V8N (110) on top of Zr3GeO8 (001) | ML-r²SCAN+rVV10 (remark: this method failed a lab check) | work of separation: 3.36 J/m²
P4132 Mo3Al2C(100) on P6/mmm AlB2(10-12) | ML-r²SCAN+rVV10 (remark: this method failed a lab check) | work of separation: 3.72 J/m²
AlNbO4 (001) on top of PbZrO3 (001) | ML-r²SCAN+rVV10 (remark: this method failed a lab check) | work of separation: 1.51 J/m²
CoPt (001) on top of PbBr2 (100) | ML-r²SCAN+rVV10 (remark: this method failed a lab check) | work of separation: 1.16 J/m²
Fm-3m ScSe(100) on Pm-3m ZrRh3(100) | ML-r²SCAN+rVV10 (remark: this method failed a lab check) | work of separation: 3.25 J/m²
P63/mmc Co(0001) on F-43m ZnS(110) | ML-r²SCAN+rVV10 (remark: this method failed a lab check) | work of separation: 1.49 J/m²
PbCl2 (101) on top of WSe2 (0001) | ML-r²SCAN+rVV10 (remark: this method failed a lab check) | work of separation: 0.25 J/m²
Fm-3m NaCl(100) on P4/nmm ThOTe(001) | ML-r²SCAN+rVV10 (remark: this method failed a lab check) | work of separation: 0.24 J/m²
Sn (101) on top of NiB (010) | ML-r²SCAN+rVV10 (remark: this method failed a lab check) | work of separation: 1.82 J/m²
P3121 BiPO4(10-10) on P63/mmc Ti2GaC(0001) | ML-r²SCAN+rVV10 (remark: this method failed a lab check) | work of separation: 3.63 J/m²
SrTiO3 (100) on top of Cu2CdSiSe4 (110) | ML-r²SCAN+rVV10 (remark: this method failed a lab check) | work of separation: 0.55 J/m²
Ba3SiO5 (112) on top of Mo2N (001) | ML-r²SCAN+rVV10 (remark: this method failed a lab check) | work of separation: 0.94 J/m²
F-43m HoNiSb(110) on Im-3m W(110) | ML-r²SCAN+rVV10 (remark: this method failed a lab check) | work of separation: 3.42 J/m²
AlGaN2 (100) [wurtzite (11-20)] on top of InP (111)A, coincidence cell 2 | ML-r²SCAN+rVV10 (remark: this method failed a lab check) | work of separation: 1.50 J/m²
LaMg3 (100) on top of Cs2SnCl6 (111) | ML-r²SCAN+rVV10 (remark: this method failed a lab check) | work of separation: 1.47 J/m²
Al (111) on top of SrY2O4 (101), coincidence cell 3 | ML-r²SCAN+rVV10 (remark: this method failed a lab check) | work of separation: 1.12 J/m²
Fm-3m Mg2Si(110) on P63/mmc V2AlC(0001) | ML-r²SCAN+rVV10 (remark: this method failed a lab check) | work of separation: 3.12 J/m²
BaZnF4 (110) on top of RbLuS2 (0001) | ML-r²SCAN+rVV10 (remark: this method failed a lab check) | work of separation: 0.72 J/m²
Cu2ZnSiTe4 (110) on top of rhombohedral MoS2 (0001) | ML-r²SCAN+rVV10 (remark: this method failed a lab check) | work of separation: 0.24 J/m²
ScAl3 (100) on top of ErNiSb (100) | ML-r²SCAN+rVV10 (remark: this method failed a lab check) | work of separation: 2.37 J/m²
SrS (100) on top of CaTi2O4 (001) | ML-r²SCAN+rVV10 (remark: this method failed a lab check) | work of separation: 1.00 J/m²
BaMg2As2 (10-11) on top of cubic C (110) | ML-r²SCAN+rVV10 (remark: this method failed a lab check) | work of separation: 1.21 J/m²
Tl2BeF4 (001) on top of TaRuSb (110) | ML-r²SCAN+rVV10 (remark: this method failed a lab check) | work of separation: 1.09 J/m²
Sn (110) on top of Hf2S (0001), coincidence cell 3 | ML-r²SCAN+rVV10 (remark: this method failed a lab check) | work of separation: 3.07 J/m²
CoGe (001) on top of Lu2O3 (100) | ML-r²SCAN+rVV10 (remark: this method failed a lab check) | work of separation: 1.89 J/m²
SrGa4 (112) on top of Mo2GaC (0001) | ML-r²SCAN+rVV10 (remark: this method failed a lab check) | work of separation: 3.32 J/m²
TiSi (001) on top of rhombohedral LaAlO3 (01-12) | ML-r²SCAN+rVV10 (remark: this method failed a lab check) | work of separation: 1.64 J/m²
cubic CdS (100) on top of GaF3 (10-14) | ML-r²SCAN+rVV10 (remark: this method failed a lab check) | work of separation: 1.16 J/m²
PbTe (100) on top of CdCN2 (11-20) | ML-r²SCAN+rVV10 (remark: this method failed a lab check) | work of separation: 0.51 J/m²
Nb (100) on top of MgAl2C2 (10-11) | ML-r²SCAN+rVV10 (remark: this method failed a lab check) | work of separation: 2.45 J/m²
MnTiO3 (01-12) on top of 4H SiC (10-10) | ML-r²SCAN+rVV10 (remark: this method failed a lab check) | work of separation: 2.22 J/m²
AlGaAs2 (100) [zincblende (110)] on top of hexagonal MoS2 (0001) | ML-r²SCAN+rVV10 (remark: this method failed a lab check) | work of separation: 0.24 J/m²